In0.375Ga0.625As/GaAs0.5625Sb0.4375 on GaAs(110)
functional: ML-HSE06 + SOC
remark: this method failed a lab check
electron barrier from the first layer into the second: 0.35 eV